Machine-learning estimates, not calculations

estimated HSE06 hybrid DFT run on ZrSiO4 in I41/amd, complex of N on the O site and Be on the Si site finished: association energy (positive means attraction) for (Be_Si–N_O) (q = +2) formed from Be_Si (q = 0) + N_O (q = +2) = 4.25 eV
surrogate HSE06 hybrid DFT run on monoclinic ZrO2 in P21/c, complex of N on the O site and Ga on the O site finished: association energy (positive means attraction) for (Ga_O–N_O) (q = -1) formed from Ga_O (q = 0) + N_O (q = -1) = 0.86 eV
estimated HSE06 hybrid DFT run on quartz (SiO2) in P3221, complex of F on the O site and Be on the Si site finished: association energy (positive means attraction) for E_F = E_v + E_g/2 = 4.44 eV
ML-predicted HSE06 hybrid DFT run on Si3N4 in P63/m, Zr migration by the interstitial mechanism, β-phase, charge +4 finished: migration barrier = 0.79 eV
ML-predicted HSE06 hybrid DFT run on bulk 2H-WS2, Sb_i diffusion, +1 charge state finished: migration barrier = 0.92 eV
estimated r2SCAN meta-GGA run on Ti in P63/mmc, Mn migration by the vacancy mechanism, hcp, on Ti's site, paired with a vacancy of Ti finished: migration barrier = 0.71 eV
estimated HSE06 hybrid DFT run on 2H-WSe2 in P63/mmc, Li on W's site next to a vacancy of W (remark: shallow levels aren't counted) finished: transition level ε(-/2-) measured from the VBM = 0.88 eV
estimated HSE06 hybrid DFT run on zinc-blende ZnSe in F-43m, complex of interstitial Se and Sc on the Zn site finished: association energy (positive means attraction) for (Sc_Zn–Se_i) (q = 0) formed from Sc_Zn (q = +1) + Se_i (q = 0) + e⁻ = 0.4 eV
ML-HSE06 hybrid DFT run on 4H-SiC in P63mc, S on Si's site next to interstitial Mn finished: association energy (positive means attraction) for p-type limit, E_F = E_v = -2 eV
ML-predicted HSE06 hybrid DFT run on anatase TiO2 in I41/amd, Ag on Ti's site next to Cl on O's site finished: association energy (positive means attraction) for (Ag_Ti–Cl_O) (q = +6) formed from Ag_Ti (q = -1) + Cl_O (q = +7) = 1.86 eV
ML-predicted HSE06 hybrid DFT run on cubic Y2O3 in Ia-3, Si on O's site next to Te on O's site finished: association energy (positive means attraction) for (Si_O–Te_O) (q = -1) formed from Si_O (q = -1) + Te_O (q = 0) = 1.05 eV
ML-HSE06 hybrid DFT run on monoclinic Ga2O3, complex of interstitial Ga and Ta on the Ga site finished: association energy (positive means attraction) for (Ta_Ga–Ga_i) (q = +5) formed from Ta_Ga (q = +2) + Ga_i (q = +3) = -1.68 eV
ML-predicted HSE06 hybrid DFT run on ordered zinc-blende InGaAs2, Si_i diffusion, -2 charge state finished: migration barrier = 0.84 eV
surrogate HSE06 hybrid DFT run on hexagonal La2O3 in P-3m1, complex of Re on the La site and P on the O site finished: association energy (positive means attraction) for (P_O–Re_La) (q = 0) formed from P_O (q = -1) + Re_La (q = +1) = 1.6 eV
ML-predicted HSE06 hybrid DFT run on zinc-blende InP, complex of interstitial P and Cu in an interstitial position finished: association energy (positive means attraction) for n-type limit, E_F = E_c = 0.85 eV
surrogate HSE06 hybrid DFT run on bixbyite Sc2O3, complex of C in an interstitial position and Ca on the Sc site finished: association energy (positive means attraction) for (Ca_Sc–C_i) (q = 0) formed from Ca_Sc (q = -1) + C_i (q = +1) = 0.56 eV
surrogate HSE06 hybrid DFT run on α-Al2O3, complex of Cu in an interstitial position and Sn on the Al site finished: association energy (positive means attraction) for p-type limit, E_F = E_v = -1.39 eV
ML-estimated HSE06 hybrid DFT run on HfZrO4 in Pc, complex of Mn in an interstitial position and Lu on the Zr site, ordered arrangement of the alloy atoms (remark: shallow levels aren't counted) finished: transition level ε(+/0) measured from the VBM = 2.97 eV
ML-estimated HSE06 hybrid DFT run on h-BN in P63/mmc, Mg on B's site next to a vacancy of N (remark: shallow levels aren't counted) finished: transition level ε(+/0) measured from the VBM = 1.14 eV
ML-estimated r2SCAN meta-GGA run on fluorite-type CoSi2, migration of the P_Co–V_Co pair finished: migration barrier = 3.16 eV
ML-predicted HSE06 hybrid DFT run on InGaZnO4 in P2/m, complex of Ge on the Ga site and Ga on the Zn site, ordered arrangement of the alloy atoms finished: association energy (positive means attraction) for neutral pair from neutral constituents = -0.35 eV
surrogate HSE06 hybrid DFT run on bixbyite In2O3 in Ia-3, complex of F in an interstitial position and an O vacancy (remark: shallow levels aren't counted) finished: transition level ε(2+/+) measured from the VBM = 0.15 eV
ML-HSE06 hybrid DFT run on alpha-SnO in P4/nmm, Hf on Sn's site next to N on O's site finished: association energy (positive means attraction) for (Hf_Sn–N_O) (q = 0) formed from Hf_Sn (q = 0) + N_O (q = -1) + h⁺ = 0.22 eV
estimated HSE06 hybrid DFT run on diamond cubic Si in Fd-3m, interstitial O next to interstitial vanadium (V, which isn't a vacancy) finished: association energy (positive means attraction) for p-type limit, E_F = E_v = 0.58 eV
estimated HSE06 hybrid DFT run on zinc-blende AlAs in F-43m, B on Al's site next to interstitial C finished: association energy (positive means attraction) for (B_Al–C_i) (q = -1) formed from B_Al (q = 0) + C_i (q = -1) = 0.9 eV
ML-estimated HSE06 hybrid DFT run on wurtzite AlN in P63mc, Na on Al's site next to interstitial H finished: association energy (positive means attraction) for (Na_Al–H_i) (q = +1) formed from Na_Al (q = 0) + H_i (q = +1) = 1.41 eV
estimated HSE06 hybrid DFT run on cubic BAs, complex of Sr on the B site and Li on the B site (remark: shallow levels aren't counted) finished: transition level ε(+/0) measured from the VBM = 0.49 eV
ML-HSE06 hybrid DFT run on wurtzite GaN in P63mc, complex of H in an interstitial position and Be in an interstitial position finished: association energy (positive means attraction) for (Be_i–H_i) (q = +1) formed from Be_i (q = +2) + H_i (q = -1) = 2.06 eV
surrogate HSE06 hybrid DFT run on 2H-MoS2 in P63/mmc, complex of H in an interstitial position and Mg on the Mo site (remark: shallow levels aren't counted) finished: transition level ε(0/-) measured from the VBM = 0.16 eV
ML-estimated r2SCAN meta-GGA run on zinc-blende ZnTe, Cr_i diffusion, +1 charge state finished: migration barrier = 0.59 eV
estimated HSE06 hybrid DFT run on alpha-Ge, complex of K in an interstitial position and substitutional Sb (remark: shallow levels aren't counted) finished: transition level ε(2+/0) measured from the VBM = 0.66 eV
ML-predicted HSE06 hybrid DFT run on C in Fd-3m, complex of Ni in an interstitial position and substitutional S finished: association energy (positive means attraction) for (S_C–Ni_i) (q = -1) formed from S_C (q = 0) + Ni_i (q = -1) = 2.49 eV